crystal; symmetry; case; method; remark; result
PbF2 (110) on SiC2N4 (110); -; -; ML-r²SCAN+rVV10 with HSE06 band edges; -; valence band offset ΔE_v (positive if lower in the substrate) 0.0 eV
ZrNCl monolayer/Cd (0001); -; -; ML-r²SCAN+rVV10 with HSE06 band edges; this method failed a lab check; Schottky barrier to the conduction band 0.1 eV
Sr3Cd2Fe2O5Se2; #139; -; ML-r²SCAN and PBEsol+U; -; high-frequency relative permittivity 6.4
BaBe2As2; I4/mmm; -; ML-r2SCAN; -; hole effective mass 0.4 m0
titanium disulphide; #164; Mn dopant on a Ti site; ML-r²SCAN+rVV10 with HSE06 band edges; further charges may be stable; (0/+) thermodynamic transition level above the valence band edge 0.1 eV
a-Si-Y-Te-O-N (cation ratio Si:Y:Te = 71:15:14, N/(N+O) = 0.23); -; -; ML-r²SCAN+rVV10; a learned potential made the glass; formation energy per atom (E_form) -2.4 eV per atom
Tl2HgGeBr6; #148; -; ML-r²SCAN+U+rVV10; -; hole effective mass 0.6 m0
LaScO3/Sr0.5Ba0.5TiO3 heterojunction, coherently strained to (001)-oriented SrSnO3; -; -; an ML model of a dielectric-dependent hybrid with spin–orbit coupling; this method failed a lab check; valence band offset ΔE_v (positive if lower in the second layer) -0.4 eV
Pb4Ti2S9; #39; -; ML-r²SCAN+rVV10; -; formation energy per atom -0.9 eV per atom
amorphous Si23Se11Sb6Te60; -; -; ML-r²SCAN+D3; a learned potential made the glass; estimated bandgap without tail states 1.3 eV
NdGeCl; #164; -; ML-r²SCAN+rVV10; -; formation energy per atom -1.7 eV per atom
CrO3; P21/m; -; ML-r²SCAN+rVV10; -; hole effective mass 3 m0
film of Os (0001) on CdTe (110); -; -; ML-r²SCAN+rVV10; this method failed a lab check; ideal work of separation 1.7 J m-2
a-Al-Si-B-O-N (cation ratio Al:Si:B = 67:24:9, N/(N+O) = 0.36); -; -; ML-r²SCAN+rVV10; a learned potential made the glass; elastic modulus (E) 168 GPa
CaBe2N2; I4/mcm; C on N's site; ML-r²SCAN with HSE06 band edges; further charges may be stable; (0/+) thermodynamic transition level above the valence band edge 0.8 eV
a-SiAlBiOx (Si:Al:Bi = 57:33:10); -; -; ML-r2SCAN; a learned potential made the glass; ε_s 6.0